Estimates, from a fitted model

Columns: ML-estimated band gap E_g [electron volts]; ML-estimated Young's modulus E [gigapascals]
Cu3As0.2Si0.8Se4: 1.1, 67
Sb0.4Y2.6CuGeSe7: 1.6, 70
TlGeAgS₃: 2.1, 33
Sn₃P₀.₉₇Sb₀.₀₃O₅F: 3.6, 34
Sr₂TaNO₃: 2.2, 200
Ba₂DyGaS₅: 3.0, 69
Ba₃Ta₂SnO₉ (space group No. 164): 3.4, 160
AlHF₂: 7.9, 120
Al₅Cd₄KO₁₂: 3.7, 120
NaInRh₄O₈: 1.8, 140
Be₈Ge₄S₁₅: 3.1, 100
ZnGeAs₀.₀₁P₁.₉₉: 2.0, 130
SiRu₃O₈: 0.64, 260
Na₂Sb: 0.74, 27
Ba₃Co₂O₆ (space group No. 167): 1.0, 110
NaBi(AsSe3)2: 1.1, 33